Machine-learning estimates, not calculations

ML-r2SCAN+rVV10 predicts that an orthorhombic Au2O3(110)/cubic AlP(110) stack has a work of interfacial separation of 3.92 J/m2.
ML-r2SCAN+rVV10 predicts that a tetragonal HfO2(001)/cubic Li3Sb(110) stack has a work of interfacial separation of 0.86 J/m2.
ML-r2SCAN+rVV10 predicts that an α-V3S(100)/C15 ZrW2(110) stack has a work of interfacial separation of 4.58 J/m2.
ML-r2SCAN+rVV10 predicts that a rhombohedral PdCoO2(0001)/CsCl-type SmRh(111) stack has a work of interfacial separation of 4.63 J/m2.